Machine-learning estimates, not calculations

{"formula": "YSi (010) [Cmcm] deposited on RbIO3 (11-20) [R3m]", "xc": "ML-estimated r²SCAN+rVV10", "remark": "this method failed a lab check: work of separation", "ideal work of separation [J m-2]": 2.9}
{"formula": "I41md NbP(001) on I4/mmm Na4OI2(001)", "xc": "ML-estimated r²SCAN+rVV10", "remark": "this method failed a lab check: work of separation", "ideal work of separation [J m-2]": 0.8}
{"formula": "Er (0001) [P63/mmc] deposited on Sr3V2O8 (01-12) [R-3m]", "xc": "ML-estimated r²SCAN+rVV10", "remark": "this method failed a lab check: work of separation", "ideal work of separation [J m-2]": 1.6}
{"formula": "LaB6 (111) [Pm-3m] deposited on Al (110) [Fm-3m]", "xc": "ML-estimated r²SCAN+rVV10", "ideal work of separation [J m-2]": 1.3}
{"formula": "Cr3C2 (100) [Pnma] deposited on W2B (101) [I4/mcm]", "xc": "ML-estimated r²SCAN+rVV10", "ideal work of separation [J m-2]": 5.7}
{"formula": "C (0001) [P63/mmc] deposited on La2O2S (01-11) [P-3m1]", "xc": "ML-estimated r²SCAN+rVV10", "remark": "this method failed a lab check: work of separation", "ideal work of separation [J m-2]": 0.3}
{"formula": "Fm-3m LaP(100) on P3121 BeF2(01-11)", "xc": "ML-estimated r²SCAN+rVV10", "ideal work of separation [J m-2]": 0.9}
{"formula": "NiAl (110) deposited on BN (110) (zinc blende structure)", "xc": "ML-estimated r²SCAN+rVV10", "remark": "this method failed its lab check", "ideal work of separation [J m-2]": 1.4}
{"formula": "TmTl (111) [Pm-3m] deposited on Si3Ge (210) [P-4m2] [diamond structure (310)]", "xc": "ML-estimated r²SCAN+rVV10", "remark": "this method failed a lab check: work of separation", "ideal work of separation [J m-2]": 2.6}
{"formula": "P4/mmm Ba2Nb5O9(001) on P63/mmc WS2(0001)", "xc": "ML-estimated r²SCAN+rVV10", "remark": "this method failed a lab check: work of separation", "ideal work of separation [J m-2]": 1}
{"formula": "Pm-3m TbHg(110) on R-3m KPrS2(10-14)", "xc": "ML-estimated r²SCAN+rVV10", "remark": "this method failed a lab check: work of separation", "ideal work of separation [J m-2]": 1}
{"formula": "KHoS2 (0001) [R-3m] deposited on Rb2PbCl6 (111) [Fm-3m]", "xc": "ML-estimated r²SCAN+rVV10", "ideal work of separation [J m-2]": 0.5}
{"formula": "ScGe (010) [Cmcm] deposited on MgF2 (110) [P42/mnm]", "xc": "ML-estimated r²SCAN+rVV10", "remark": "this method failed a lab check: work of separation", "ideal work of separation [J m-2]": 0.6}
{"formula": "Sn (110) [I41/amd] deposited on Ta6S (001) [C2/c]", "xc": "ML-estimated r²SCAN+rVV10", "ideal work of separation [J m-2]": 3.5}
{"formula": "Pa-3 CuS2(100) on Ibam SiS2(010)", "xc": "ML-estimated r²SCAN+rVV10", "remark": "this method failed a lab check: work of separation", "ideal work of separation [J m-2]": 0.3}
{"formula": "Ti3Al (0001) [P63/mmc] deposited on TbAs (100) [Fm-3m]", "xc": "ML-estimated r²SCAN+rVV10", "ideal work of separation [J m-2]": 2.4}